Estimates for ideal, clean interfaces

formula, functional, remark, ideal work of separation [J/m2]
hcp Tl(10-10)/bcc Mo(110), estimated r²SCAN+rVV10, -, 2.2
Pnma GaO2H(100) on Pm-3m BaSnO3(110), estimated r²SCAN+rVV10, -, 1.2
orthorhombic HfSi2(010)/rhombohedral RbTmO2(10-14), estimated r²SCAN+rVV10, this method failed a lab check: work of separation, 1.3
cubic SrHg(111)/4H SiC(11-20), estimated r²SCAN+rVV10, this method failed a lab check: work of separation, 1.8
tetragonal TiGa3(112)/monoclinic Ni3Sn4(100), estimated r²SCAN+rVV10, -, 2.7
I4/mmm Gd2BiO2(001) on P4/nmm CuMnAs(001), estimated r²SCAN+rVV10, -, 2.8
PuBr3-type DyCl3(010)/L-Mg2NF(101), estimated r²SCAN+rVV10, -, 0.5
Ba(110) on PdCoO2(01−12) (delafossite structure), estimated r²SCAN+rVV10, "this method has passed no lab check, and failed one on pairs that react", 2.2
tetragonal CoPt(001)/tetragonal Pd4S(100), estimated r²SCAN+rVV10, -, 3.8
P6/mmm ScB2(0001) on Fdd2 PdF4(100), estimated r²SCAN+rVV10, this method failed a lab check: work of separation, 9.2
tetragonal Y2BiO2(101)/hexagonal NbN(10-11), estimated r²SCAN+rVV10, -, 2.4
fcc Ni(100)/orthorhombic Sr2Si(100), estimated r²SCAN+rVV10, this method failed a lab check: work of separation, 1.3
L12 ScRh3(100)/fcc Au(111), estimated r²SCAN+rVV10, -, 3.3
tetragonal Zr2Si(101)/cubic SrO(100), estimated r²SCAN+rVV10, this method failed a lab check: work of separation, 1.2
monoclinic TaTe2(20-1)/rhombohedral Ge4As2Te7(0001), estimated r²SCAN+rVV10, this method failed a lab check: work of separation, 0.3
Ba(110) on CaMoO4(112) (scheelite structure), estimated r²SCAN+rVV10, this method failed a lab check: a work of adhesion's change between two substrates, 1.3
hexagonal Co(10-10)/FeB-type ZrGe(001), estimated r²SCAN+rVV10, -, 3.1
orthorhombic BaCO3(001)/cubic GaSb(110), estimated r²SCAN+rVV10, -, 0.4
orthorhombic SiSe2(110)/orthorhombic Rb2PtS2(011), estimated r²SCAN+rVV10, -, 0.3
Pm-3n Nb3Sn(110) on Pnma Pd3B(001), estimated r²SCAN+rVV10, -, 4.4
fcc Th(100)/CsCl-type YbPd(111), estimated r²SCAN+rVV10, -, 3
rhombohedral Sb2TeSe2(0001)/trigonal La2O3(0001), estimated r²SCAN+rVV10, -, 0.4
fcc Th(100)/aragonite-type LaBO3(101), estimated r²SCAN+rVV10, this method failed a lab check: work of separation, 1.1
Pnma ZrGe(001) on Cmc21 ZrGeTe4(010), estimated r²SCAN+rVV10, this method failed a lab check: work of separation, 0.8